At the ML-r²SCAN+rVV10 level, amorphous Ga57Zr23S20 (remark: a learned potential made the glass) shows a ΔEf of -0.51 eV/atom.